Estimates from a network trained on simulations:

Cu6HfSe8 in Fm-3m | ML-r2SCAN+rVV10 | T_D derived from the average phonon frequency: 274 K
ZrIr2Si2 in I4/mmm | ML-r2SCAN meta-GGA | T_D derived from the average phonon frequency: 451 K
BaMgZnSe3 in Cmcm | ML-r2SCAN meta-GGA | T_D derived from the average phonon frequency: 254 K
LiCaGaF6 in P-31c | ML-r2SCAN meta-GGA | T_D derived from the average phonon frequency: 566 K
MoCu2SiF8 in P-1 | ML-r2SCAN meta-GGA | T_D derived from the average phonon frequency: 585 K
RaO3 in Aea2 | ML-r2SCAN meta-GGA | T_D derived from the average phonon frequency: 573 K
Pt2AgIn in P4/mmm | ML-r2SCAN meta-GGA | T_D derived from the average phonon frequency: 218 K
NiY4O8 in C2/m | ML-r2SCAN+U | T_D derived from the average phonon frequency: 665 K
molybdenum trioxide in P212121 | ML-r2SCAN meta-GGA | T_D derived from the average phonon frequency: 776 K
Y3F7Ru in P-3m1 | ML-r2SCAN meta-GGA | T_D derived from the average phonon frequency: 468 K
LaZn9Ga3 in Imma | ML-r2SCAN meta-GGA | T_D derived from the average phonon frequency: 248 K
RbGd(SO4)2 in P2/c | ML-r2SCAN meta-GGA | T_D derived from the average phonon frequency: 905 K
CuScTe2 in C2/m | ML-r2SCAN+rVV10 | T_D derived from the average phonon frequency: 249 K
Pt2PdIn in P4/mmm | ML-r2SCAN meta-GGA | T_D derived from the average phonon frequency: 224 K
BaSc2PdO5 in P4/mbm | ML-r2SCAN meta-GGA | T_D derived from the average phonon frequency: 602 K
LaGaCu8Ge9 in C2/m | ML-r2SCAN meta-GGA | T_D derived from the average phonon frequency: 283 K